Surrogate-model predictions

crystal & theory & remark & ideal work of separation [J/m²] \\
\hline
CuAu (101) grown on MgF$_{2}$ (100) & ML-predicted r²SCAN+rVV10 & this method failed a lab check: work of separation & 0.6 \\
BaTe$_{2}$ (101) grown on Li$_{2}$CN$_{2}$ (100) & ML-predicted r²SCAN+rVV10 & - & 0.4 \\